Hf7TiO16 [P1], Fe on Hf's site by ML-DFT-HSE06 (remark: further charges may be stable) => E(+/0) - E_VBM 0.61 eV
Lu3RhO6 [Ia-3, no. 206], Rh vacancy defect (VRh) by ML-DD-RSH-CAM (remark: further charges may be stable) => E(+/0) - E_VBM 0.95 eV
SiC [P3m1], S on C's site by ML-r²SCAN with HSE06 band edges (remark: further charges may be stable) => E(+/0) - E_VBM 2.57 eV
MgB2C2 [Cmce], samarium incorporated on the magnesium sublattice by ML-DFT-HSE06 (remark: further charges may be stable; 4f levels left out) => E(+/0) - E_VBM 1.51 eV
YMg3AsP2 [Pnma], interstitial As by ML-DFT-HSE06 (remark: further charges may be stable) => E(+/0) - E_VBM 0.69 eV
calcium erbium sulfide [Pnma, no. 62], Zr-for-Ca substitution (ZrCa) by ML-DFT-HSE06 (remark: further charges may be stable; 4f levels left out) => E(+/0) - E_VBM 2.34 eV
kesterite Cu2BeSnSe4, Fe-for-Be substitution (FeBe) by ML-r²SCAN with HSE06 band edges (remark: further charges may be stable) => E(+/0) - E_VBM 0.45 eV
SrCuF4 [Cc, no. 9], F vacancy defect (VF) by ML-r²SCAN with HSE06 band edges (remark: further charges may be stable) => E(+/0) - E_VBM 3.06 eV
platinum tetrafluoride [Fdd2, no. 43], interstitial Li (Li_i) by ML-r²SCAN with HSE06 band edges (remark: further charges may be stable) => E(+/0) - E_VBM 2.25 eV
GaAl4Sb5 [Imm2], Si on Ga's site by ML-r²SCAN with HSE06 band edges (remark: further charges may be stable) => E(+/0) - E_VBM 1.36 eV
spinel zinc rhodium oxide, C-for-O substitution (CO) by ML-DD-RSH-CAM (remark: further charges may be stable) => E(+/0) - E_VBM 1.04 eV
strontium hafnium sulfide [Pnma, no. 62], Ga-for-Hf substitution (GaHf) by ML-r²SCAN with HSE06 band edges (remark: further charges may be stable) => E(+/0) - E_VBM 0.50 eV